Estimates from a network trained on simulations for materials that may not exist (not first-principles results)

formula & functional & remark & result \\
\hline
Hg$_{0.5}$Cd$_{0.5}$Te/CdS$_{0.3125}$Te$_{0.6875}$ interface (substrate: CdTe(001)) & ML-HSE06+SOC & this method failed a lab check & valence-band offset (Hg$_{0.5}$Cd$_{0.5}$Te minus CdS$_{0.3125}$Te$_{0.6875}$) 0.30 eV \\
ZnTe/Zn0.5Cd0.3125Mg0.1875Te on ZnTe(001) & ML-HSE06+SOC & this method failed a lab check & valence-band offset (ZnTe minus Zn$_{0.5}$Cd$_{0.3125}$Mg$_{0.1875}$Te) 0.04 eV \\
Ge$_{0.96875}$Sn$_{0.03125}$/ZnTe interface (substrate: In$_{0.0125}$Al$_{0.9875}$As(110)) & ML-HSE06+SOC & this method failed a lab check & valence-band offset (Ge$_{0.96875}$Sn$_{0.03125}$ minus ZnTe) 0.39 eV \\
CdS0.1875Se0.8125/In0.5625Al0.4375As0.125P0.875 on InP(001) & ML-HSE06+SOC & this method failed a lab check & valence-band offset (CdS$_{0.1875}$Se$_{0.8125}$ minus In$_{0.5625}$Al$_{0.4375}$As$_{0.125}$P$_{0.875}$) -0.34 eV \\
AlAs$_{0.625}$P$_{0.375}$/Al$_{0.625}$Ga$_{0.375}$As interface (substrate: InP(001)) & ML-HSE06+SOC & this method failed a lab check & valence-band offset (AlAs$_{0.625}$P$_{0.375}$ minus Al$_{0.625}$Ga$_{0.375}$As) -0.29 eV \\
In$_{0.1875}$Ga$_{0.8125}$Sb/In$_{0.5625}$Al$_{0.4375}$As$_{0.3125}$Sb$_{0.6875}$ interface (substrate: InP(001)) & ML-HSE06+SOC & this method failed a lab check & valence-band offset (In$_{0.1875}$Ga$_{0.8125}$Sb minus In$_{0.5625}$Al$_{0.4375}$As$_{0.3125}$Sb$_{0.6875}$) 0.36 eV \\
AlAs0.625Sb0.375/In0.6875Ga0.3125P on InP(001) & ML-HSE06+SOC & this method failed a lab check & valence-band offset (AlAs$_{0.625}$Sb$_{0.375}$ minus In$_{0.6875}$Ga$_{0.3125}$P) 0.26 eV \\
In0.4375Ga0.5625P/Si0.125Ge0.875 on AlAs0.125P0.875(110) & ML-HSE06+SOC & this method failed a lab check & valence-band offset (In$_{0.4375}$Ga$_{0.5625}$P minus Si$_{0.125}$Ge$_{0.875}$) -0.96 eV \\
In0.625Al0.0625Ga0.3125P/AlP0.6875Sb0.3125 on GaAs(001) & ML-HSE06+SOC & this method failed a lab check & valence-band offset (In$_{0.625}$Al$_{0.0625}$Ga$_{0.3125}$P minus AlP$_{0.6875}$Sb$_{0.3125}$) -0.33 eV \\
GaAs/Ge$_{0.9375}$Sn$_{0.0625}$ interface (substrate: Ge(110)) & ML-HSE06+SOC & this method failed a lab check & valence-band offset (GaAs minus Ge$_{0.9375}$Sn$_{0.0625}$) -0.73 eV \\
MgS$_{0.75}$Se$_{0.125}$Te$_{0.125}$/GaAs interface (substrate: Ge(110)) & ML-HSE06+SOC & this method failed a lab check & valence-band offset (MgS$_{0.75}$Se$_{0.125}$Te$_{0.125}$ minus GaAs) -1.60 eV \\
Zn$_{0.25}$Mg$_{0.75}$S$_{0.4375}$Te$_{0.5625}$/GaSb interface (substrate: AlSb(110)) & ML-HSE06+SOC & this method failed a lab check & valence-band offset (Zn$_{0.25}$Mg$_{0.75}$S$_{0.4375}$Te$_{0.5625}$ minus GaSb) -1.55 eV \\
Hg0.125Mg0.875S/Al0.875Ga0.125As0.8125P0.1875 on GaAs(110) & ML-HSE06+SOC & this method failed a lab check & valence-band offset (Hg$_{0.125}$Mg$_{0.875}$S minus Al$_{0.875}$Ga$_{0.125}$As$_{0.8125}$P$_{0.1875}$) -1.73 eV \\
GaAs/In$_{0.5625}$Ga$_{0.4375}$As$_{0.25}$P$_{0.75}$ interface (substrate: InAs(001)) & ML-HSE06+SOC & this method failed a lab check & valence-band offset (GaAs minus In$_{0.5625}$Ga$_{0.4375}$As$_{0.25}$P$_{0.75}$) 0.33 eV \\
GaAs0.9375Sb0.0625/In0.4375Ga0.5625As0.75Sb0.25 on Si0.25Ge0.75(001) & ML-HSE06+SOC & this method failed a lab check & valence-band offset (GaAs$_{0.9375}$Sb$_{0.0625}$ minus In$_{0.4375}$Ga$_{0.5625}$As$_{0.75}$Sb$_{0.25}$) -0.43 eV \\
GaSb/In$_{0.5625}$Ga$_{0.4375}$As$_{0.375}$Sb$_{0.625}$ interface (substrate: In$_{0.3125}$Ga$_{0.6875}$Sb(001)) & ML-HSE06+SOC & this method failed a lab check & valence-band offset (GaSb minus In$_{0.5625}$Ga$_{0.4375}$As$_{0.375}$Sb$_{0.625}$) 0.18 eV \\
GaP0.375Sb0.625/In0.3125Ga0.6875As0.6875Sb0.3125 on GaAs(001) & ML-HSE06+SOC & this method failed a lab check & valence-band offset (GaP$_{0.375}$Sb$_{0.625}$ minus In$_{0.3125}$Ga$_{0.6875}$As$_{0.6875}$Sb$_{0.3125}$) 0.04 eV \\
In$_{0.25}$Al$_{0.75}$As/In$_{0.6875}$Ga$_{0.3125}$As$_{0.25}$P$_{0.75}$ interface (substrate: Ge(110)) & ML-HSE06+SOC & this method failed a lab check & valence-band offset (In$_{0.25}$Al$_{0.75}$As minus In$_{0.6875}$Ga$_{0.3125}$As$_{0.25}$P$_{0.75}$) -0.10 eV \\
Ge/Si$_{0.71875}$Ge$_{0.15625}$Sn$_{0.125}$ interface (substrate: GaAs(001)) & ML-HSE06+SOC & this method failed a lab check & valence-band offset (Ge minus Si$_{0.71875}$Ge$_{0.15625}$Sn$_{0.125}$) 0.37 eV \\
In0.875Ga0.125P/GaAs0.8125P0.1875 on Al0.125Ga0.875As(001) & ML-HSE06+SOC & this method failed a lab check & valence-band offset (In$_{0.875}$Ga$_{0.125}$P minus GaAs$_{0.8125}$P$_{0.1875}$) -0.26 eV \\
Zn$_{0.3125}$Cd$_{0.6875}$Se/In$_{0.25}$Al$_{0.75}$As$_{0.25}$Sb$_{0.75}$ interface (substrate: GaAs(001)) & ML-HSE06+SOC & this method failed a lab check & valence-band offset (Zn$_{0.3125}$Cd$_{0.6875}$Se minus In$_{0.25}$Al$_{0.75}$As$_{0.25}$Sb$_{0.75}$) -1.43 eV \\
Hg0.4375Cd0.5625S/In0.6875Al0.3125As on InAs(001) & ML-HSE06+SOC & this method failed a lab check & valence-band offset (Hg$_{0.4375}$Cd$_{0.5625}$S minus In$_{0.6875}$Al$_{0.3125}$As) -0.70 eV \\
GaAs$_{0.4375}$Sb$_{0.5625}$/Al$_{0.5}$Ga$_{0.5}$As$_{0.3125}$Sb$_{0.6875}$ interface (substrate: AlAs(001)) & ML-HSE06+SOC & this method failed a lab check & valence-band offset (GaAs$_{0.4375}$Sb$_{0.5625}$ minus Al$_{0.5}$Ga$_{0.5}$As$_{0.3125}$Sb$_{0.6875}$) 0.08 eV \\
InAs0.6875P0.25Sb0.0625/Al0.25Ga0.75Sb on InP(001) & ML-HSE06+SOC & this method failed a lab check & valence-band offset (InAs$_{0.6875}$P$_{0.25}$Sb$_{0.0625}$ minus Al$_{0.25}$Ga$_{0.75}$Sb) -0.61 eV \\